ML estimates for possibly hypothetical materials (not calculations):

With an ML model of a dielectric-dependent hybrid+SOC, we obtain for the KₓNa₁₋ₓTaO₃ (x = 0.5)/PbHfₓGe₁₋ₓO₃ (x = 0.5) heterojunction, (001) orientation, at the in-plane lattice constant of SrTiO₃ (remark: this method failed a lab check) a valence band offset E_v(K₀.₅Na₀.₅TaO₃) − E_v(PbHf₀.₅Ge₀.₅O₃) of -1.06 eV.

Calculations on MoP₂O₇ (P2₁/c, no. 14) with ML-HSE06 hybrid DFT yield a predicted band gap of 2.06 eV.